Machine-learning estimates for materials that may not exist

| formula | method | remark | result |
|---|---|---|---|
| BaSnO3(110)/cubic CdSe(110) | ML-r²SCAN+rVV10 | this method failed a lab check | interfacial work of separation 1.11 J/m2 |
| In0.25Al0.25Ga0.5As/InxAl1−xP (x = 0.9375) heterojunction on a (001) In0.125Al0.875As substrate | ML-HSE06+SOC | this method failed a lab check | conduction band offset of In0.9375Al0.0625P with respect to In0.25Al0.25Ga0.5As -0.08 eV |
| P3221 SiO2(10-10) on I-42d CuInSe2(101), fit 2 | ML-r²SCAN+rVV10 with HSE06 band edges | - | valence band offset of SiO2 with respect to CuInSe2 -3.72 eV |
| InxAl1−xP (x = 0.6875)/CdS heterojunction on a (001) Si0.75Ge0.25 substrate | ML-HSE06+SOC | this method failed a lab check | conduction band offset of CdS with respect to In0.6875Al0.3125P -0.78 eV |